Surrogate-model predictions for materials that may not exist (not first-principles results).

formula	method	remark	work of separation [J/m2]
P63mc InN(11-20) on Pnma CaZrO3(010)	ML-r2SCAN+rVV10	this method failed a lab check	2.09
hexagonal WS₂(0001) with a bcc Nb(110) overlayer	ML-r2SCAN+rVV10	this method failed a lab check	1.57
fcc Pd(100) with a cubic LiCl(100) overlayer	ML-r2SCAN+rVV10	this method failed a lab check	0.86
I4/mmm In(001) on P4/nmm LaSF(001), fit 2	ML-r2SCAN+rVV10	this method failed a lab check	0.46
hexagonal Nb₅N₆(101̄0) with a monoclinic PrNbO₄(010) overlayer	ML-r2SCAN+rVV10	this method failed a lab check	2.31
cubic CsPbCl₃(100) with a defect chalcopyrite ZnIn₂Se₄(100) overlayer	ML-r2SCAN+rVV10	this method failed a lab check	0.21
tetragonal CaMoO₄(001) with a tetragonal BiOCl(001) overlayer	ML-r2SCAN+rVV10	this method failed a lab check	0.45
CsCl-type HoHg(100) with a hexagonal NaO(101̄0) overlayer	ML-r2SCAN+rVV10	this method failed a lab check	4.65
olivine-type Ca₂GeO₄(100) with an orthorhombic Hf₃AlN(001) overlayer	ML-r2SCAN+rVV10	this method failed a lab check	1.43
I-4 Ni3P(110) on Pmmn CuTe(001)	ML-r2SCAN+rVV10	this method failed a lab check	0.89
hexagonal WC(112̄0) with a hexagonal MoS₂(0001) overlayer	ML-r2SCAN+rVV10	this method failed a lab check	1.16
Immm Sr2PdO3(001) on Fm-3m HfO2(110)	ML-r2SCAN+rVV10	this method failed a lab check	1.51
cubic Ge(110) with a monoclinic Ni₃Sn₄(001) overlayer	ML-r2SCAN+rVV10	this method failed a lab check	1.70
tetragonal BPO₄(100) with a hexagonal YCuO₂(112̄0) overlayer	ML-r2SCAN+rVV10	this method failed a lab check	0.64
cubic LaZn(100) with an antiperovskite Ti₃InN(100) overlayer	ML-r2SCAN+rVV10	this method failed a lab check	2.89
tetragonal LaOF(100) with a hexagonal Sr(101̄0) overlayer	ML-r2SCAN+rVV10	this method failed a lab check	0.91